# Properties predicted by machine learning for real and hypothetical materials (not calculations)

| Crystal | Symmetry | Method | Best-axis ρλ [×10⁻¹⁶ Ω m²] |
|---|---|---|---|
| PdS2 | Pbca | ML-r2SCAN+rVV10 | 305 |
| TaAl4C5 | Immm | ML-DFT (r2SCAN) | 12.0 |
| Ti6Zn5Sb | P-6 | ML-DFT (r2SCAN) | 15.0 |
| Sr12Pd2Pt | I4/m | ML-DFT (r2SCAN) | 37.4 |
| La4AgO7 | C2/m | ML-r2SCAN+U | 33.1 |
| Na3Ni2Ir7 | R-3m | ML-DFT (r2SCAN) | 10.1 |
| La3Cu10Pd11Rh6 | P-3m1 | ML-DFT (r2SCAN) | 15.6 |
| FeNi4Mn5 | P4/mmm | ML-DFT (r2SCAN) | 10.9 |
| CoZn2Ga | Cmmm | ML-DFT (r2SCAN) | 17.2 |
| La3Ni8Ag | R3m | ML-DFT (r2SCAN) | 27.6 |
| MoRh2Zn | P4/mmm | ML-DFT (r2SCAN) | 7.4 |
| Cu2Ag5Ge5 | Cmmm | ML-DFT (r2SCAN) | 10.5 |